Neural-network predictions for materials that may not exist (not first-principles results).

Q: What does ML-HSE06 with spin-orbit coupling give for monoclinic Ga₂Al₂TeS₃ (space group P2/c, monoclinic)?
A: The estimated bandgap is 1.97 eV.

Task: estimate the ML-HSE06 result for KY3O5 (space group Pnma).
Answer: estimated bandgap 5.43 eV

Task: estimate the ML-HSE06 result for orthorhombic Ti₂Y₄Sb₂O₁₅ (space group Imm2, orthorhombic).
Answer: estimated bandgap 4.21 eV

Task: estimate the ML-HSE06 result for triclinic Bi₁₆ZrGa₇Ca₁₆ (space group P1, triclinic).
Answer: estimated bandgap 0.06 eV

Q: What does ML-HSEsol give for CsPbSb (space group P3m1)?
A: The estimated bandgap is 0.65 eV.

Q: What does ML-HSEsol give for tetragonal Rb₄Sb₂IBrF₁₀ (space group P4mm, tetragonal)?
A: The estimated bandgap is 2.48 eV.

Task: estimate the ML-HSE06 result for hexagonal Zr₂Te₅ (space group P6₃/mmc, hexagonal).
Answer: estimated bandgap 0.00 eV

Q: What does ML-HSE06 give for orthorhombic NiLiBI₃Br₃ (space group Pbcm, orthorhombic)?
A: The estimated bandgap is 2.50 eV.